Machine-learning estimates, not calculations

Formula, Theory, Work of interfacial separation [J/m^2]
V2B3(010)/Ti2AlN(0001) interface, ML-estimated r2SCAN+rVV10, 4.67
ThOS(001)/Na2O(111) interface, ML-estimated r2SCAN+rVV10, 0.31